Estimated by a model fitted to DFT

With ML-r2SCAN+rVV10, we obtain for cubic TmAu(110) deposited on orthorhombic TiGe2(010) a work of separation of 2.25 J/m².
Calculations on monoclinic Co2Al9(101) deposited on cubic NdMg2(111) with ML-r2SCAN+rVV10 yield a work of separation of 2.74 J/m².
With ML-r2SCAN+rVV10, we obtain for orthorhombic HfGe2(010) deposited on trigonal La2O2S(01-11) (remark: this method failed a lab check: work of separation) a work of separation of 0.99 J/m².
With ML-r2SCAN+rVV10, we obtain for tetragonal Fe2B(101) deposited on cubic ZnSe(110) (remark: this method failed a lab check: work of separation) a work of separation of 1.19 J/m².
With ML-r2SCAN+rVV10, we obtain for cubic Au(111) deposited on rhombohedral CrGeTe3(0001) (remark: this method failed a lab check: work of separation) a work of separation of 0.72 J/m².
Calculations on tetragonal ZrO2(001) deposited on cubic BeSe(110) with ML-r2SCAN+rVV10 yield a work of separation of 1.51 J/m².
Calculations on tetragonal MnGa(001) deposited on cubic SnF3(100) with ML-r2SCAN+rVV10 (remark: this method failed a lab check: work of separation) yield a work of separation of 1.66 J/m².
With ML-r2SCAN+rVV10, we obtain for rhombohedral Y2C(10-14) deposited on orthorhombic Ga(100) a work of separation of 2.14 J/m².
With ML-r2SCAN+rVV10, we obtain for P4/mmm BaNb4O6(001) on Pm-3m UO3(100) (remark: this method failed a lab check: work of separation) a work of separation of 1.63 J/m².
Calculations on hexagonal V2GaC(0001) deposited on cubic Ti2C(100) with ML-r2SCAN+rVV10 yield a work of separation of 4.07 J/m².
With ML-r2SCAN+rVV10, we obtain for F-43m AlSb(100) on F-43m LiAlSi(100) a work of separation of 2.17 J/m².
Calculations on cubic FeNi3(111) deposited on cubic LaB6(111) with ML-r2SCAN+rVV10 yield a work of separation of 2.87 J/m².
Calculations on I-42d CdSnAs2(110) on I-42d AgAlTe2(110) with ML-r2SCAN+rVV10 yield a work of separation of 1.06 J/m².
Calculations on hexagonal Zn(0001) deposited on monoclinic Ta6S(001) with ML-r2SCAN+rVV10 yield a work of separation of 3.4 J/m².
With ML-r2SCAN+rVV10, we obtain for orthorhombic Ti3B4(001) deposited on tetragonal PdS(101) (remark: this method failed a lab check: work of separation) a work of separation of 3.27 J/m².
Calculations on trigonal Ge3N4(10-10) deposited on cubic TiNiSn(110) with ML-r2SCAN+rVV10 yield a work of separation of 3.4 J/m².
With ML-r2SCAN+rVV10, we obtain for orthorhombic BaB2Se6(001) deposited on orthorhombic YScO3(001) a work of separation of 0.51 J/m².
With ML-r2SCAN+rVV10, we obtain for C2221 Y3TaO7(010) on Pbcm TlF(100) a work of separation of 0.56 J/m².
With ML-r2SCAN+rVV10, we obtain for trigonal Co2AlSi2(0001) deposited on cubic CaF2(111) (remark: this method failed a lab check: work of separation) a work of separation of 0.61 J/m².
Calculations on P4/mmm NbRu(111) on I41/amd YSi2(101) with ML-r2SCAN+rVV10 yield a work of separation of 4.26 J/m².
Calculations on cubic FeCo(110) deposited on cubic Ac(110) with ML-r2SCAN+rVV10 yield a work of separation of 2.54 J/m².
With ML-r2SCAN+rVV10, we obtain for cubic Tl2PtCl6(110) deposited on cubic Mg2Sn(110) a work of separation of 1.13 J/m².
Calculations on cubic Ta3Al2C(100) deposited on tetragonal Hf3Ge2(100) with ML-r2SCAN+rVV10 yield a work of separation of 4.87 J/m².
Calculations on cubic Gd2Sn2O7(110) deposited on HfO2(110) (Pca2_1) with ML-r2SCAN+rVV10 yield a work of separation of 2.01 J/m².